Estimated by a model fitted to DFT

estimated HSE06 run on bixbyite yttrium oxide, oxygen vacancy defect next to nickel in an interstitial position (remark: shallow levels aren't counted) finished: transition level above valence band (-1/-2) = 5.38 eV